amorphous S38Si11Se51 by ML-r²SCAN+rVV10 (remark: a learned potential made the glass) => formation energy E_f -0.11 eV atom⁻¹
SrCa14La7PuO28F26 (Cmcm) by ML-r2SCAN meta-GGA => high-frequency dielectric constant 2.86
CsAu2F7 (C2/c), O on F's site by ML-HSE06 hybrid DFT (remark: further charges may be stable) => (+/0) level relative to the valence band maximum 0.54 eV
Ba0.5Sr0.5HfO3/SrZrO3 on PrScO3(001) by an ML model of a dielectric-dependent hybrid+SOC (remark: this method failed a lab check) => valence band lineup (Ba0.5Sr0.5HfO3 measured from SrZrO3) 0.04 eV
R-3 ScCl3(0001) on Fm-3m TiC(100) by ML-r²SCAN+rVV10 (remark: this method failed a lab check) => interfacial work of separation 0.30 J/m²
P4/nmm NdOCl(001) on F-43m ZnSe(110) by ML-r²SCAN+rVV10 with HSE06 band edges (remark: 4f levels left out) => valence band lineup (NdOCl measured from ZnSe) -1.87 eV
amorphous SiO2–HfO2 dielectric stack incorporating a layer of Y–Th–O with cation fractions of 50% Y and 50% Th by ML-r2SCAN meta-GGA (remark: a learned potential made the glass; this method failed a lab check; the HfO2 is largely crystalline) => Vt shift -0.377 V
GaSb0.875As0.125–GaSb0.5As0.5 heterointerface (substrate: InP(001)) by ML-HSE06+SOC (remark: this method failed a lab check) => conduction band lineup (GaAs0.5Sb0.5 measured from GaAs0.125Sb0.875) -0.29 eV
RbLuCdTe3 (Cmcm), lutetium vacancy defect by ML-DD-RSH-CAM (remark: further charges may be stable) => (0/-) level relative to the valence band maximum 0.42 eV
rhombohedral BaTiO3(11-20) on top of rhombohedral BaGeF6(01-12) by ML-r²SCAN+rVV10 with HSE06 band edges => valence band lineup (BaTiO3 measured from BaGeF6) 3.55 eV
Ni3Au on amorphous HfO2 with 7 O/nm² between them by ML-r2SCAN meta-GGA (remark: a learned potential made the glass) => work of separation W_sep without relaxation 2.47 J/m²
amorphous Ge15Te80Se5 by ML-r²SCAN+rVV10 (remark: a learned potential made the glass) => formation energy E_f 0.08 eV atom⁻¹